# Approximate values from a learned model

When amorphous Lu0.9Ca0.1O1.45 on GaP is calculated with ML-r2SCAN with hybrid band edges (remark: a learned potential made the glass; this method failed a lab check), the conduction band discontinuity (barrier for electrons) is 1.21 eV.
We ran ML-r2SCAN meta-GGA on Ag1 Ho1 Te2 [P-42c, tetragonal] and found that its electron effective mass is 0.51 m_0.
We ran ML-r2SCAN and r2SCAN+rVV10 on S3 Sb1 Y1 [P2_1/m, monoclinic] and found that its high-frequency dielectric constant ε∞ is 7.79.
When In0.1875Al0.125Ga0.6875As0.1875P0.8125/AlAs0.875P0.125 on GaAs(001) is calculated with ML-HSE06 + spin-orbit coupling (remark: this method failed a lab check), the valence band discontinuity ΔEv (positive if higher in In0.1875Al0.125Ga0.6875As0.1875P0.8125) is 0.25 eV.
When Ca4 Mg2 Mn3 N12 Ru3 [P-6m2, hexagonal] is calculated with ML-r2SCAN meta-GGA, the modulus of rigidity (G) is 90 GPa.
We ran ML-r2SCAN meta-GGA on the (01-1) surface of Ge4SeS3 [P-1] and found that its ionization energy is 5.22 eV.
When the ZnSe/Al0.375Ga0.625As0.5Sb0.5 heterojunction, strained to InP (001) is calculated with ML-HSE06 + spin-orbit coupling (remark: this method failed a lab check), the conduction band discontinuity ΔEc (positive if higher in Al0.375Ga0.625As0.5Sb0.5) is 0.34 eV.
When SrBiSe3 [P212121] is calculated with ML-r2SCAN meta-GGA, the electronic part of the relative permittivity at the r²SCAN level is 11.4.